Estimates, from a fitted model

# ML-estimated enthalpy of formation [eV per atom]; ML-estimated thermal conductivity k [W m⁻¹ K⁻¹]; ML-estimated melting point [kelvins]; ML-estimated linear thermal expansion coefficient [10⁻⁶/K]; ML-estimated Debye temperature [K]
Si4Ni3Au = -0.34, 37.1, 1183, 11.9, 401
CsGdCe4 = -0.01, 3.24, 875, 18.0, 107
Nd2PtO4 = -2.8, 3.25, 2088, 9.7, 355
TeS = 0.00, 1.91, 589, 27.9, 166
TaSbS4 = -0.68, 1.58, 1134, 12.5, 220
Ho0.85Dy0.15B1.97 = -0.76, 32.2, 2413, 7.9, 600
CaLiP = -1.2, 5.1, 1635, 16.0, 495
Bi0.8P0.2 = 0.03, 6.2, 580, 13.7, 129
TbSCl = -2.5, 1.51, 1461, 15.2, 249
Li2WF6 = -2.9, 2.82, 965, 20.6, 377
Na2HfF6 = -3.7, 2.57, 1042, 22.2, 337
SiAg2Se3 = -0.34, 0.216, 934, 9.7, 178
Cu9O26 = -0.17, 8.6, 593, 18.4, 331
GdSi2 = -0.61, 24.0, 1760, 12.8, 336
K2Hg3S4 = -0.68, 0.61, 969, 23.3, 155
GeIN = -0.12, 5.6, 935, 13.7, 216
LaNi = -0.27, 19.1, 1138, 14.0, 170
Hf5Pb3 = -0.36, 5.1, 1856, 11.4, 181
Ba0.97Sr0.03IrO2.9 = -1.8, 2.11, 1652, 11.8, 312
Ge3Ti4 = -0.73, 4.32, 1972, 11.0, 444
EuS3 = -1.4, 2.49, 1183, 14.4, 251
Tl2S3 = -0.24, 0.74, 663, 20.7, 142
Ba(AsO3)2 = -2.0, 4.90, 1450, 9.0, 413
La0.784Al0.196FeO3 = -2.8, 3.73, 1814, 9.4, 475